MgZrPd2Sb2 (I-42d, tetragonal) / ML-r²SCAN / single-crystal elastic constant C66 54.3 GPa
MnP (Fm-3m) / ML-r²SCAN / optical reflectivity R at 550 nm 47.6 %
La4Th3Fe5PPb18 (P4/mmm, tetragonal) / ML-r²SCAN / DOS(E_F) 0.521 per eV per atom
K2LiCoH6 (R-3m, rhombohedral) / ML-r²SCAN / effective mass of conduction electrons within the a–b plane 1.08 mₑ
Sc6In5Al (Cmmm, orthorhombic) / ML-r²SCAN / ρ 5.50 g/cc
Mg5OS4 (I-4m2, tetragonal), T = 300 K / ML-r²SCAN / phonon frequency at which cumulative κ_lat reaches 90% of the total 211 1/cm
Ti2NiGa2 (P4/mbm, tetragonal) / ML-r²SCAN / mean acoustic wave velocity 3.91 km s⁻¹
In2MoGeO8 (I-4, tetragonal) / ML-r²SCAN / hole Fröhlich coupling constant 5.4
Al9Ga3Pd2Au2 (P4/mmm) / ML-r²SCAN / optical reflectivity R at 450 nm 63.8 %
SrLaInS4 (120) (Pmc2_1, orthorhombic), from the bulk band edges / ML-HSE06 / electron affinity (EA) 3.46 eV
Pd7InAs2 (I4/mmm, tetragonal) / ML-r²SCAN / density of states at the Fermi energy including spin-orbit interaction 0.377 per eV per atom
Fr2NaBiBr6 (Fm-3m, cubic) / ML-r2SCAN+rVV10 / vibrational Helmholtz energy A_vib at 200 K -38.1 meV atom⁻¹
KNa2NbBr8 (P-1, triclinic) / ML-HSE06 / estimated band gap including spin-orbit coupling 1.77 eV
Sb2MoO6 (110) (Cmce, orthorhombic) / ML-r²SCAN / occupied surface-state energy relative to the VBM 0.220 eV
SrCa2MgAu4 (R-3m, rhombohedral) / ML-r²SCAN / light transmittance τ_v of a 10 nm layer 38.8 %
LaCa5Ga6 (Cmmm, orthorhombic) / ML-r²SCAN / longitudinal speed of sound 4.30 km s⁻¹
Be3Fe2Si3O12 (Ia-3d, cubic) / ML-HSE06 / estimated E_g (direct) 3.91 eV
Mn8Cu3F (C2/m) / ML-HSE06+D3 / saturation magnetization 0.002 T
ZrSc2InAs (P4/mmm, tetragonal) / ML-r²SCAN / B 89 GPa
K2PuF7 (C2/c, monoclinic) / ML-r²SCAN / ρ 4.93 g/cc
KZnCO3 (Ibca, orthorhombic) / ML-r2SCAN + SOC / SOC-corrected r2SCAN band gap 4.16 eV
Au2WIr9 (P4/mmm) / ML-r²SCAN / imaginary part of the interband dielectric function at 3 eV 20.6
CaIn3Ru (Cmmm) / ML-GGA-PBEsol / ρ 6.90 g/cc
Au4Ba3 (I4/mmm, tetragonal) / ML-r²SCAN / volume-normalised absorption cross-section of a small spherical particle in water over 400–700 nm 30.2 μm²/μm³